ML estimates for materials that may not exist (not simulated directly)

| crystal | method | intergranular segregation free energy [eV] |
|---|---|---|
| Pd solute in hcp Co at 650 K | ML-r2SCAN | -0.26 |
| Ta alloyed with Sb (T = 550 K) | ML-r2SCAN | -0.73 |